Surrogate-model predictions

surrogate HSE predicts that a substitutional B impurity at the Si site paired with a Cr interstitial in 4H-carborundum (remark: shallow levels aren't counted) has a (1+/0) thermodynamic transition level above the valence band edge of 1.75 eV.